# Properties predicted by machine learning for known or invented materials

At the ML-DD-RSH-CAM level, the Sc_i defect in AgScS2 (space group Pnma) (remark: further charges may be stable) shows an E(+/0) - E_VBM of 2.45 eV.
At the ML-r²SCAN level, a-(Al2O3)0.282(MgO)0.564(SiO2)0.154 (remark: a learned potential made the glass) shows a predicted bandgap with tail states of 3.86 eV.